compound, space group, method, remark, logarithmic derivative of the magnetic moment with respect to volume
Ba4Sm2Cu2O9, P-4n2, ML-DFT-r2SCAN, 4f moments left out, 0.1
MnPd3Au4, I4/mmm, ML-DFT-r2SCAN, -, 0.2
La3MnZr3Sn2, P-62m, ML-DFT-r2SCAN, -, 1.1
Ni6IrPt, P4/mmm, ML-DFT-r2SCAN, -, 1.1
Ba20Al9Ga10Ru6, C2/m, ML-DFT-r2SCAN, -, 1.2
Tl2MgMnF6, Fm-3m, ML-r²SCAN+U, -, 0.0
Y3Co8Cu3Ge7, P4/mmm, ML-DFT-r2SCAN, -, 2.6
MgMnZnCo4NiO2, P4/mmm, ML-DFT-r2SCAN, -, 0.6
Tm2Co2Sn, Immm, ML-DFT-r2SCAN, 4f moments left out, 1.3
Mn2Ag5, C2/m, ML-DFT-r2SCAN, -, 0.3
RaMn2O4(O2)2, Fddd, ML-DFT-r2SCAN, -, 0.3
V10Cr3Cu10O28, Imma, ML-r²SCAN+U, -, 0.4
Na3Hf12Cu2Ir3Au3O44, Cc, ML-DFT-r2SCAN, -, 0.4
Sc3ReC4, Immm, ML-DFT-r2SCAN, -, 3.3
NaGaMo3O8, P6_3mc, ML-r²SCAN+U, -, 0.4
gadolinium bromide tungstate, C2/m, ML-DFT-r2SCAN, -, 0.1